All values below are estimates from a machine-learned model of what the named method would give, not calculations or measurements. Some random noise has been added.

Property: binding energy Eb (positive = bound) for neutral defects; system: Te on O's site next to interstitial Li in anatase TiO2 (I41/amd); ML-HSE06 value: about 0.19 eV.
Using ML-r²SCAN, we find that the relaxed film-substrate work of separation for an interface holding B at 11.9 atoms per nm² between rhodium(001) and polar orthorhombic hafnia-structured hafnium oxide (100) (remark: not checked against measurements) is about 1.3 J/m2.
Going by ML-r²SCAN, the best-site segregation energy (interface minus semiconductor interior) for platinum digermanide on silicon(110) with an interstitial Ru atom at the interface (remark: an idealized interface) should be about -1.8 eV.
In the ML-HSE06 description of Ag on Si's site next to Ga on Si's site in zinc-blende SiGe (F-43m, an ordered alloy), the E_bind (neutral pair from neutral constituents, positive if bound) is 0.6 eV.
Question: For the Se-Y pair (SeN–YSi) in β-Si₃N₄, what is the complex binding energy (neutral defects, positive = bound) in ML-HSE06? Answer: about 5.6 eV.
The ML-HSE06 pairing energy for neutral defects (positive = bound) for Ga on Si's site next to interstitial Co in diamond cubic Si (Fd-3m) is 1.3 eV.
For a V_{O}-Niᵢ pair in o-HfO₂ (Pca2₁, no. 29), we find the ML-HSE06 pair binding energy (neutral pair from neutral constituents, energy cost of separating the pair) to be 2.5 eV.
The binding energy (positive if they attract) (between neutral defects) that ML-HSE06 assigns to the hydrogen-carbon pair (H_O–C_O) in tetragonal GeO2 is about 0.0 eV.
Property: relaxed work of separation (cost per unit area of detaching the film, with the impurity on the more favourable face); system: nickel monoaluminide (110) bonded to B-terminated zirconium diboride (0001) with 0.44 ML of Al in between (remark: not checked against measurements); ML-r²SCAN value: 2.23 J/m2.
For the film-substrate work of separation (including relaxation, with the impurity remaining on the surface where it is more stable) of the sodium(110)/Ru-terminated ruthenium monosilicide (111) stack with a sheet density of 2.7e14 B atoms per cm² between the layers (remark: not checked against measurements), ML-r²SCAN yields 1.4 J/m2.
The binding energy (positive if they attract) (between neutral defects) obtained with ML-HSE06 for interstitial Fe next to interstitial Na in InGaZnO4 (P2/m, an ordered alloy) is 0.30 eV.
